Estimated by a model fitted to DFT

The indium-sodium pair (In_Si–Na_Hf) in zircon-type HfO4Si was studied in estimated HSE06, where its complex binding energy (> 0 is attractive) for (In_Si-Na_Hf)^3- formed from In_Si^- + Na_Hf^2- equals -0.1 eV.
The vacancy-lithium pair (V_N–Li_i) in AlN was studied in surrogate HSE06, where its complex binding energy (> 0 is attractive) for p-type limit, EF = Ev equals -1.23 eV.